According to ML-r2SCAN, a neutral vacant Ti site in Ti2WSi6 (space group C222) (Ti-rich conditions) has a defect formation energy of 3.55 eV.

According to ML-r2SCAN, a film of Y3Zr on a-SiO2 (remark: a learned potential made the glass) has a unrelaxed work of separation of 3.52 J/m².

At the ML-r²SCAN+rVV10 level, a Rh(111)/NbC(001) stack (remark: this method failed a lab check) shows a work of separation of 3.66 J/m².

According to an ML model of a dielectric-dependent hybrid with spin–orbit coupling, the β-Al1.25In0.25Ga0.5O3/β-Al0.5In0.25Ga1.25O3 interface, strained to β-Ga2O3 (001) (remark: this method failed a lab check) has an electron barrier from the first layer into the second of -0.46 eV.